ScMgCuSn2 (space group I-4m2)
functional: ML-DFT (r2SCAN)
unscreened plasma frequency: 3.8 eV

amorphous SiO$_{2}$ with an Ir$_{3}$Zn overlayer
functional: ML-DFT (r2SCAN)
remark: a learned potential made the glass
unrelaxed W$_{sep}$: 0.5 J/m²

Zr(0001)/rock salt-type ZrC(110) stack
functional: ML-r2SCAN+rVV10
remark: this method failed a lab check
work of separation: 4.7 J/m²

Rh(110)–single-layer PdSe$_{2}$ interface
functional: ML-r2SCAN+rVV10 with HSE06 band edges
remark: this method failed a lab check
Schottky barrier height for electrons: 1.0 eV

Ga (space group Fm-3m), dilute Mo solute
functional: ML-DFT (r2SCAN)
solution energy referenced to the solute's elemental chemical potential: 0.2 eV

Ta$_{3}$Ti$_{3}$TcIr$_{2}$W$_{3}$ (space group R3m, No. 160)
functional: ML-hybrid DFT (HSE06)
estimated energy gap: 0.0 eV

In$_{0.5625}$Al$_{0.0625}$Ga$_{0.375}$As/Al$_{0.625}$Ga$_{0.375}$As$_{0.5625}$Sb$_{0.4375}$ heterojunction on InAs(001)
functional: ML-HSE06 + SOC
remark: this method failed a lab check
valence band offset of In$_{0.5625}$Al$_{0.0625}$Ga$_{0.375}$As with respect to Al$_{0.625}$Ga$_{0.375}$As$_{0.5625}$Sb$_{0.4375}$: -0.1 eV

Na$_{4}$Sc$_{8}$Ag$_{7}$PS$_{20}$ (space group I$\bar{4}$, No. 82)
functional: ML-hybrid DFT (HSE06)
ε$_{∞}$: 6.4

C$_{10}$H$_{8}$ClNO (space group P$\bar{1}$, No. 2)
functional: ML-r2SCAN+rVV10
CBM effective mass: 6 m0

In$_{0.8125}$Ga$_{0.1875}$As$_{0.9375}$Sb$_{0.0625}$/Zn$_{0.3125}$Cd$_{0.375}$Mg$_{0.3125}$S$_{0.6875}$Se$_{0.3125}$ heterojunction on InP(001)
functional: ML-HSE06 + SOC
remark: this method failed a lab check
conduction band offset of Zn$_{0.3125}$Cd$_{0.375}$Mg$_{0.3125}$S$_{0.6875}$Se$_{0.3125}$ with respect to In$_{0.8125}$Ga$_{0.1875}$As$_{0.9375}$Sb$_{0.0625}$: 0.7 eV

CsDyS$_{4}$ (space group P4/nbm, No. 125), $\mathrm{N_{S}}$
functional: ML-r2SCAN+rVV10 with HSE06 band edges
remark: further charges may be stable; 4f levels left out
transition level ε(0/1-) measured from the VBM: 0.6 eV

Ce$_{3}$ZrTe$_{8}$O$_{24}$ (space group Cm, No. 8)
functional: ML-DFT (r2SCAN)
static dielectric constant: 25

amorphous Ag28Sb28S44
functional: ML-r2SCAN+rVV10
remark: a learned potential made the glass
formation energy E$_{f}$: -0.1 eV per atom

Cs3Rb3Gd2Sb4O12 (space group P21/m)
functional: ML-DFT (r2SCAN)
bulk elastic modulus: 34 GPa

PdAlF$_{7}$ (space group P2$_{1}$/c, No. 14), (100) facet, from the bulk band edges
functional: ML-hybrid DFT (HSE06)
VBM depth below vacuum: 11.3 eV

Mn$_{3}$LaCl$_{8}$ (space group R$\bar{3}$m, No. 166)
functional: ML-r2SCAN+U+rVV10
CBM effective mass: 5 m0